Machine-learning estimates, not calculations

compound; method; remark; work of separation [J m⁻²]
bcc W(100)/trigonal CaCd₂As₂(0001) junction; ML-r2SCAN+rVV10; this method failed a lab check: work of separation; 2.31
rhombohedral Sr₂NI(0001)/trigonal La₂O₃(0001) junction; ML-r2SCAN+rVV10; -; 0.25
tetragonal MoO₂(101)/cubic Cu₃TaS₄(110) junction; ML-r2SCAN+rVV10; this method failed a lab check: work of separation; 0.9
trigonal SrZn₂As₂(0001)/cubic Rb₂Se(111) junction; ML-r2SCAN+rVV10; -; 0.38